ML estimates (not calculations)

According to ML-DFT (r2SCAN), Ra₃La₄Nd₂O₁₂ (No. 146) has a CB1–CB2 separation of 0.5 eV.
According to ML-DFT (r2SCAN), Sc₂GeSe₄ (No. 66) has a CB1–CB2 separation of 0.1 eV.
According to ML-r²SCAN+rVV10, Rb6AuF2I3 (C2/m) has a CB1–CB2 separation of 0.5 eV.
According to ML-DFT (r2SCAN), Al₂Te₂Se (No. 36) has a CB1–CB2 separation of 0.2 eV.
At the ML-r²SCAN+rVV10 level, C4H12N2O13Ca2 (P-1) shows a CB1–CB2 separation of 0.0 eV.
According to ML-r²SCAN+rVV10, AcSnS₃ (No. 162) has a CB1–CB2 separation of 1.0 eV.
According to ML-r²SCAN+rVV10, C26H32Cd2N6O12 (P-1) has a CB1–CB2 separation of 0.1 eV.
At the ML-DFT (r2SCAN) level, calcium silicon nitride (No. 64) shows a CB1–CB2 separation of 0.1 eV.
At the ML-DFT (r2SCAN) level, cesium hexafluorostannate(IV) (No. 164) shows a CB1–CB2 separation of 3.0 eV.
According to ML-r²SCAN+rVV10, As₃SeS₂F₃ (No. 14) has a CB1–CB2 separation of 0.1 eV.
According to ML-DFT (r2SCAN), Zn₂GaTaO₆ (No. 146) has a CB1–CB2 separation of 0.6 eV.
According to ML-r²SCAN+rVV10, Cu₂ScAlO₄ (No. 11) has a CB1–CB2 separation of 0.5 eV.
At the ML-DFT (r2SCAN) level, K₂ScAlO₄ (No. 164) shows a CB1–CB2 separation of 0.5 eV.
At the ML-r²SCAN+rVV10 level, PaS2I (Pmmn) shows a CB1–CB2 separation of 0.0 eV.
At the ML-DFT (r2SCAN) level, FrBa2Mg2F9 (I41/a) shows a CB1–CB2 separation of 0.7 eV.
At the ML-r²SCAN+rVV10 level, Li₆Br₅Cl (No. 12) shows a CB1–CB2 separation of 0.9 eV.